Surrogate-model predictions

interface between Li(110) and W5Si3-structured W5Si3(101); ML-predicted r2SCAN+rVV10 (remark: this method has passed no lab check, and failed one on pairs that react); work of separation 2.31 J/m^2
Sr(001) on YVO4(100) (zircon structure); ML-predicted r2SCAN+rVV10 (remark: this method failed a lab check: a work of adhesion's change between two substrates); work of separation 1.1 J/m^2
W(110) (Im-3m) deposited on tetragonal ZrO2(001); ML-predicted r2SCAN+rVV10 (remark: this method failed a lab check: work of separation); work of separation 2.2 J/m^2
interface between Cu(001) and monoclinic tungsten trioxide-structured WO3(010); ML-predicted r2SCAN+rVV10 (remark: this method failed a lab check: a work of adhesion's change between two substrates); work of separation 0.86 J/m^2
Pm-3n V3Sn(111) on P63/mmc Ti2AlN(0001); ML-predicted r2SCAN+rVV10; work of separation 4.2 J/m^2
hexagonal WC(10-10) deposited on cubic ZnSe(110); ML-predicted r2SCAN+rVV10 (remark: this method failed a lab check: work of separation); work of separation 0.88 J/m^2
Im-3m Cs(110) on Pnma Pd3B(001); ML-predicted r2SCAN+rVV10; work of separation 1.23 J/m^2
cubic PbTe(111) deposited on cubic ZnS(111)A; ML-predicted r2SCAN+rVV10; work of separation 0.45 J/m^2
hexagonal Ru(0001) deposited on tetragonal Ba4Sb2O(101); ML-predicted r2SCAN+rVV10 (remark: this method failed a lab check: work of separation); work of separation 1.69 J/m^2
cubic LaSn3(110) deposited on rhombohedral TeO3(01-12); ML-predicted r2SCAN+rVV10 (remark: this method failed a lab check: work of separation); work of separation 3.88 J/m^2
Pm-3m PaIr3(100) on P-4m2 InGaSb2(001) [zincblende (100)]; ML-predicted r2SCAN+rVV10 (remark: this method failed a lab check: work of separation); work of separation 3.22 J/m^2
cubic Nb3Au(100) deposited on cubic LiGa(111); ML-predicted r2SCAN+rVV10; work of separation 2.25 J/m^2
cubic Cs2ZrCl6(111) deposited on hexagonal CdSe(10-10); ML-predicted r2SCAN+rVV10; work of separation 0.22 J/m^2
rhombohedral Bi(0001) deposited on cubic Si(100); ML-predicted r2SCAN+rVV10 (remark: this method failed a lab check: work of separation); work of separation 0.9 J/m^2
C2/c LiTa3O8(110) on P2/c MgWO4(110); ML-predicted r2SCAN+rVV10; work of separation 1.3 J/m^2
Pnma CaTiO3(010) on I41/a BaMoO4(112); ML-predicted r2SCAN+rVV10; work of separation 0.93 J/m^2
cubic LaMg(110) deposited on tetragonal SnO2(110); ML-predicted r2SCAN+rVV10 (remark: this method failed a lab check: work of separation); work of separation 3.23 J/m^2
cubic YNi2(100) deposited on tetragonal Y2BiO2(001); ML-predicted r2SCAN+rVV10; work of separation 2.2 J/m^2
hexagonal Ti(10-11) deposited on cubic Rh(100); ML-predicted r2SCAN+rVV10; work of separation 6.47 J/m^2
monoclinic TaTe2(20-1) deposited on cubic ScPd3(111); ML-predicted r2SCAN+rVV10; work of separation 1.54 J/m^2
rhombohedral NiS(11-20) deposited on trigonal TiS2(0001); ML-predicted r2SCAN+rVV10 (remark: this method failed a lab check: work of separation); work of separation 0.37 J/m^2
rhombohedral CaPdF6(01-12) deposited on monoclinic AlGa3N4(010) [wurtzite (11-20)]; ML-predicted r2SCAN+rVV10; work of separation 1.45 J/m^2
cubic Al(110) deposited on tetragonal MgSiAs2(110); ML-predicted r2SCAN+rVV10 (remark: this method failed a lab check: work of separation); work of separation 1.03 J/m^2
Fm-3m PtSn2(110) on F-43m TbNiSb(110); ML-predicted r2SCAN+rVV10 (remark: this method failed a lab check: work of separation); work of separation 1.92 J/m^2